Estimated by a model fitted to DFT

cubic In2O3, Ti occupying one In site directly beside one P atom in place of a host In atom by estimated HSE06 → binding energy (Fermi level at the conduction band's bottom) 0.37 eV
ferroelectric orthorhombic HfO2, lutetium at a hafnium site next to nitrogen substituting for oxygen by estimated HSE06 → binding energy evaluated at mid-gap -0.39 eV
tetragonal SrTiO3, single Ga atom replacing O adjacent to the Na_Sr substitutional defect by ML-estimated HSE06 → binding energy (positive if they attract) (between neutral defects) 2.4 eV
diamond-cubic Ge (Fd-3m), Ni at a site normally held by Ge adjacent to N substituting for Ge by ML-estimated HSE06 → reaction energy gain for N_Ge(+1) + Ni_Ge(0) → N_Ge–Ni_Ge(+1) 0.94 eV
alpha-BeO, P on the Be sublattice immediately neighbouring interstitial F by estimated HSE06 → binding energy for E_F pinned at the valence band's top -0.71 eV
rutile GeO2 (P42/mnm), 1NN complex of one Y atom in place of a host Ge atom with one Ta atom in place of a host Ge atom by ML-estimated HSE06 → binding energy for Ta_Ge(+1) + Y_Ge(0) → Ta_Ge–Y_Ge(+1) 0.38 eV
h-BN (P63/mmc), beryllium substituting for boron paired with tin at a boron site by surrogate HSE06 → E_B (neutral) 4.12 eV
beta-Ga2O3 (C2/m), fluorine substituting for oxygen paired with interstitial lithium by estimated HSE06 → binding energy (positive if they attract) (F_O(+1) + Li_i(+1) → F_O–Li_i(+2)) -0.39 eV
diamond cubic Si, extra Cr atom between lattice sites in the first coordination shell of a single Co interstitial by surrogate HSE06 → binding energy (positive if they attract) (between neutral defects) 0.58 eV
cubic Y2O3 (Ia-3), Ca_Y-W_Y complex by ML-predicted HSE06 → binding energy (positive if they attract) (Fermi level at the conduction band's bottom) -0.39 eV
crystalline InGaZnO4, with Ga and Zn ordered in rows, O_Ga-Sn_Ga pair by estimated HSE06 → binding energy (positive if they attract) (Fermi level at mid-gap) -0.09 eV
tetragonal rutile SnO2, Sb_Sn-Si_Sn complex by ML-predicted HSE06 → binding energy when E_F lies at the valence band's top -0.21 eV
wurtzite GaN, Cu interstitial beside Ge on the Ga site by ML-estimated HSE06 → pair binding energy (Ge_Ga(+1) + Cu_i(-1) → Ge_Ga–Cu_i(0)) 0.78 eV
ZB GaAs, Si-on-Ga substitution immediately neighbouring substitutional Br on the As site by ML-predicted HSE06 → binding energy for all-neutral constituents 0.28 eV
4H-SiC, Lu substituting for C paired with a missing Si atom by estimated HSE06 → complex binding energy, Lu_C(+2) + v_Si(0) → Lu_C–v_Si(+2) 5.34 eV
monoclinic ZrO2, W_Zr substitutional defect as a nearest neighbour of substitutional Al on the Zr site by surrogate HSE06 → pair binding energy at total charge -1 0.11 eV
zircon, ZrSiO4, As in place of one O atom paired with a La atom occupying a Zr site by ML-estimated HSE06 → binding energy (positive if they attract) (As_O(+1) + La_Zr(-1) → As_O–La_Zr(0)) 0.66 eV
zinc-blende CdTe, nearest-neighbour configuration of the Cl_Te substitutional defect and the Cr interstitial by ML-predicted HSE06 → binding energy (positive if they attract) (Cl_Te(+1) + Cr_i(+1) → Cl_Te–Cr_i(+2)) -0.09 eV
2H-MoS2 (P63/mmc), In_Mo-N_S pair by ML-HSE06 → equilibrium binding energy at the conduction band's bottom -0.73 eV
wurtzite AlN, extra, interstitial Mn atom next to a Na_i interstitial by ML-HSE06 → neutral-state association energy 1.1 eV
zinc-blende InP (F-43m), V_P-K_i complex by ML-predicted HSE06 → neutral complex dissociation energy 1.14 eV
hexagonal La2O3, Te atom occupying an O site next to an extra, interstitial O atom by surrogate HSE06 → binding energy of the complex formed via Te_O(+6) + O_i(0) → Te_O–O_i(+6) 1.94 eV
HfZrO4 (Pc), Sb_Zr-Sc_Hf complex, an ordered alloy by surrogate HSE06 → binding energy when E_F lies at the host's own trapped hole's level -0.06 eV
cubic BAs (F-43m), Si atom occupying an As site beside a Hf atom occupying a B site by ML-predicted HSE06 → association energy for Hf_B(+1) + Si_As(-1) → Hf_B–Si_As(0) 0.59 eV
zinc-blende ZnS (F-43m), Ta at a site normally held by Zn directly beside the La_Zn substitutional defect by ML-predicted HSE06 → defect-pair binding energy for La_Zn(+1) + Ta_Zn(0) → La_Zn–Ta_Zn(+1) 0.22 eV
SiGe, ordered as zinc blende (the real alloy is random), In_Ge-O_Si complex by ML-HSE06 → neutral complex dissociation energy 1.74 eV
fluorite CeO2, Cu on Ce's site next to Ga on Ce's site by ML-predicted HSE06 → binding energy associated with Cu_Ce(0) + Ga_Ce(+1) → Cu_Ce–Ga_Ce(+1) 1.09 eV
rutile TiO2 (P42/mnm), complex of an interstitial Cu atom and F occupying one O site at nearest-neighbour separation by estimated HSE06 → binding energy of the pair in charge state +1 0.07 eV
fluorite CaF2, single C atom replacing F directly beside the V_Ca defect by ML-HSE06 → energy gain upon C_F(+1) + v_Ca(-2) → C_F–v_Ca(-1) 2.17 eV
bulk 2H-WS2, P at a site normally held by S immediately neighbouring interstitial Li by ML-estimated HSE06 → binding energy (positive if they attract) (between neutral defects) 2.02 eV
alpha-quartz SiO2, one Se atom in place of a host O atom as a nearest neighbour of a vacant O site by surrogate HSE06 → energy gain upon Se_O(0) + v_O(0) → Se_O–v_O(0) 0.64 eV
sapphire (Al2O3), W occupying one Al site next to the W-on-Al substitution by estimated HSE06 → binding energy (positive if they attract) (Fermi level at the conduction band's bottom) 0.29 eV